At the ML-r²SCAN level, tetragonal BaNiIrAg<sub>2</sub> (I-4m2) shows a plasma frequency of 3.06 eV.

According to ML-r²SCAN+rVV10, monoclinic C<sub>6</sub>H<sub>16</sub>N<sub>6</sub>O<sub>6</sub> (P2<sub>1</sub>/c) has an electron effective mass of 7.2 m_e.

According to ML-r²SCAN, amorphous SiO2/HfO2 with an oxide layer of 50% Ce and 50% Ga (remark: a learned potential made the glass; this method failed a lab check; the HfO2 is largely crystalline) has a threshold shift of -0.279 V.

According to ML-r²SCAN+rVV10, the (010) surface of monoclinic C<sub>9</sub>H<sub>13</sub>ClCuN<sub>2</sub>O<sub>3</sub> (P2<sub>1</sub>) has an ionization potential of 5.62 eV.

According to ML-r²SCAN+rVV10, triclinic La<sub>12</sub>Sn<sub>5</sub>S<sub>28</sub> (P1) has a shear modulus of 27.4 GPa.

According to ML-r²SCAN+rVV10, bilayer TaCl2 (remark: this method failed a lab check) has a work of separation of 0.241 J/m².

At the ML-r²SCAN level, tetragonal HgBe<sub>4</sub>Se<sub>5</sub> (I-4m2) shows a formation energy of -0.76 eV/atom.

According to ML-G0W0 with spin-orbit coupling, trigonal ZrW<sub>2</sub>O<sub>8</sub> (P-3m1) has a predicted band gap of 5.83 eV.

At the ML-r²SCAN+U and HSE06 level, ZnNiCo4O8 (R3m) shows a static dielectric constant of 9.7.

At the ML-r²SCAN level, rhombohedral CaBi<sub>2</sub>O<sub>3</sub>(TeO<sub>3</sub>) (R3) shows a bulk modulus of 36.2 GPa.

At the ML-r²SCAN level, the (103) surface of orthorhombic HfTaBi<sub>2</sub> (Immm) shows an adsorption energy of H by r2SCAN of -0.35 eV.

At the ML-r²SCAN+rVV10 level, Ag1 As1 Rb2 Te4(001) surface (Fddd) shows an ionization potential of 4.36 eV.

At the ML-HSE06 + SOC level, the junction between Al<sub>0.9375</sub>Ga<sub>0.0625</sub>As<sub>0.25</sub>P<sub>0.75</sub> and Al<sub>0.875</sub>Ga<sub>0.125</sub>As grown on GaP(001) (remark: this method failed a lab check) shows an electron barrier from the first layer into the second of 0.12 eV.

According to ML-r²SCAN+U, the (010) surface of orthorhombic WO<sub>3</sub> (P2<sub>1</sub>2<sub>1</sub>2<sub>1</sub>) has an ionization potential of 8.48 eV.

At the ML model of a learned potential level, amorphous Si–Y–O–N (21.8 at.% Si, 17.1 at.% Y, 44.6 at.% O and 16.5 at.% N) shows a density of 3.91 g/cm³.

At the ML-r²SCAN level, rhombohedral Ba<sub>4</sub>Pt<sub>3</sub>Ag (R-3) shows a shear modulus of 16.0 GPa.

According to ML-RPBE, the (013) surface of orthorhombic NpRhGa (Imma) has an adsorption energy of H by RPBE of -0.38 eV.

At the ML-r²SCAN+rVV10 with HSE06 band edges level, the PtSi(101)/trigonal SiO<sub>2</sub>(10-10) interface (remark: this method failed a lab check) shows an electron barrier of 3.99 eV.

At the ML model of a learned potential level, amorphous Si–Sr–O–N (30.2 at.% Si, 10.6 at.% Sr, 35.5 at.% O and 23.7 at.% N) shows a density of 3.21 g/cm³.

According to ML-r²SCAN+rVV10 with HSE06 band edges, MgCl<sub>2</sub>(0001)/NdScO<sub>3</sub>(100) (remark: 4f levels left out) has a valence offset (film less substrate) of -2.24 eV.

According to ML-r²SCAN, tetragonal Zn<sub>2</sub>Pd<sub>3</sub> (P4/nmm) has a predicted band gap of 0.00 eV.

According to ML-r²SCAN, trigonal TiFe<sub>3</sub>Re<sub>2</sub> (P-3m1) has a shear modulus of 93 GPa.

According to ML-r²SCAN+rVV10, amorphous Hf–Al–Y–Sc–O (15.8 at.% Hf, 9.2 at.% Al, 7 at.% Y, 4.8 at.% Sc and 63.2 at.% O) (remark: a learned potential made the glass) has a Young's modulus of 140 GPa.

According to ML-HSE06 + SOC, In0.375Al0.375Ga0.25As/In0.3125Al0.6875As on GaAs(110) (remark: this method failed a lab check) has a hole barrier from the first layer into the second of 0.18 eV.

According to ML-r²SCAN+rVV10 with HSE06 band edges, Nb<sub>2</sub>O<sub>5</sub>(001)/rhombohedral Al<sub>2</sub>O<sub>3</sub>(0001) has a valence offset (film less substrate) of -0.92 eV.

At the ML-r²SCAN+rVV10 level, CuMnInSe3 (C2221) shows a predicted band gap of 0.80 eV.

According to ML-r²SCAN with HSE06 band edges, MgLa on SiGe(001) (remark: this method failed a lab check) has an electron barrier of 0.34 eV.

At the ML-r²SCAN level, monoclinic Ta<sub>2</sub>Ti<sub>2</sub>Cu<sub>5</sub>Si<sub>8</sub>Pd (Cm) shows a bulk modulus of 163 GPa.

At the ML-r²SCAN with HSE06 band edges level, Fe on Hf's site in MgHfN2 (I41/amd) (in the growth that favours it most) (remark: further charges may be stable) shows a formation energy with Fermi level in mid gap of 2.41 eV.

According to ML-r²SCAN with HSE06's shift, amorphous Si–Li–O (29.6 at.% Si, 7.4 at.% Li and 63 at.% O) (remark: a learned potential made the glass; this method failed a lab check) has a predicted Tauc gap of 7.22 eV.

At the ML-r²SCAN+rVV10 level, amorphous In80Ba13Al7 oxide (remark: a learned potential made the glass) shows a formation energy of -2.03 eV/atom.

According to ML-r²SCAN, FePtGa (P63/mmc) has a bulk modulus of 178 GPa.